Estimates for ideal, clean interfaces

With ML-predicted r2SCAN+rVV10, we obtain for hexagonal Ti(0001)/rhombohedral Y6WO12(10-11) (remark: this method failed a lab check: work of separation) an interfacial work of separation of 3.5 J/m2. Calculations on tetragonal TiSb2(112)/β-Ta2N(10-10) with ML-predicted r2SCAN+rVV10 yield an interfacial work of separation of 3.2 J/m2. With ML-predicted r2SCAN+rVV10, we obtain for cubic YIr2(111)/tetragonal Sn(110) an interfacial work of separation of 2.9 J/m2. Calculations on Cmcm TaB(010) on P21/c HfO2(10-1) with ML-predicted r2SCAN+rVV10 (remark: this method failed a lab check: work of separation) yield an interfacial work of separation of 2.9 J/m2. With ML-predicted r2SCAN+rVV10, we obtain for hexagonal BN(0001)/cubic Cs2PtCl6(111) an interfacial work of separation of 0.3 J/m2. Calculations on tetragonal Hf2Ge(101)/hexagonal Ti2InN(0001) with ML-predicted r2SCAN+rVV10 yield an interfacial work of separation of 3.7 J/m2. Calculations on cubic LuPd(110)/tetragonal Cu2HgGeS4(103) with ML-predicted r2SCAN+rVV10 (remark: this method failed a lab check: work of separation) yield an interfacial work of separation of 2.1 J/m2. With ML-predicted r2SCAN+rVV10, we obtain for CuAu-type NbIr(100)/tetragonal PdSe(001) (remark: this method failed a lab check: work of separation) an interfacial work of separation of 3.8 J/m2. With ML-predicted r2SCAN+rVV10, we obtain for P63/mmc V2AlC(0001) on C2/c GdNbO4(110) (remark: this method failed a lab check: work of separation) an interfacial work of separation of 2.1 J/m2. With ML-predicted r2SCAN+rVV10, we obtain for P-Ti3AlC(111)/D0a Cu3Al(100) an interfacial work of separation of 3.6 J/m2. With ML-predicted r2SCAN+rVV10, we obtain for hexagonal NbSe2(0001)/orthorhombic HfTe5(010) an interfacial work of separation of 0.2 J/m2. With ML-predicted r2SCAN+rVV10, we obtain for P21/m MoTe2(001) on Fm-3m Pd(111) an interfacial work of separation of 1.9 J/m2. With ML-predicted r2SCAN+rVV10, we obtain for cubic ZrB12(100)/rhombohedral Ti5Al2C3(0001) an interfacial work of separation of 5.1 J/m2. Calculations on the Au(001)/wolframite-structured MgWO4(010) interface with ML-predicted r2SCAN+rVV10 (remark: this method failed a lab check: a work of adhesion's change between two substrates) yield an interfacial work of separation of 0.6 J/m2. With ML-predicted r2SCAN+rVV10, we obtain for cubic LaH2(111)/face-centered cubic Pt(100) an interfacial work of separation of 4 J/m2. Calculations on P4/mbm Nb3B2(110) on Pbcn V2C(010) with ML-predicted r2SCAN+rVV10 yield an interfacial work of separation of 4.8 J/m2. Calculations on orthorhombic Bi2O2S(021)/tetragonal Dy2O2Te(102) with ML-predicted r2SCAN+rVV10 yield an interfacial work of separation of 1.2 J/m2. With ML-predicted r2SCAN+rVV10, we obtain for rutile-type RuO2(110)/orthorhombic In4Te3(010) (remark: this method failed a lab check: work of separation) an interfacial work of separation of 0.7 J/m2. Calculations on rhombohedral HgIn(01-12)/tetragonal BaS3(001) with ML-predicted r2SCAN+rVV10 (remark: this method failed a lab check: work of separation) yield an interfacial work of separation of 0.5 J/m2. Calculations on orthorhombic Cr3C2(101)/cubic La(111) with ML-predicted r2SCAN+rVV10 yield an interfacial work of separation of 3.3 J/m2. Calculations on cubic Laves phase MgCu2(111)/cubic ZrO2(111) with ML-predicted r2SCAN+rVV10 (remark: this method failed a lab check: work of separation) yield an interfacial work of separation of 1 J/m2. Calculations on bixbyite Dy2O3(110)/bixbyite Lu2O3(110) with ML-predicted r2SCAN+rVV10 yield an interfacial work of separation of 2.9 J/m2. Calculations on wurtzite-stannite Cu2CdSiSe4(010)/tetragonal Ga2Te5(100) with ML-predicted r2SCAN+rVV10 yield an interfacial work of separation of 0.3 J/m2. With ML-predicted r2SCAN+rVV10, we obtain for Pm-3m CuAu3(110) on Fd-3m La2Zr2O7(110) (remark: this method failed a lab check: work of separation) an interfacial work of separation of 1 J/m2.